# Output of a DFT surrogate

## Ir5In3O (P63/mcm), (10-10) surface
ML-r2SCAN+rVV10 results
surface energy γ: 1.5 J m-2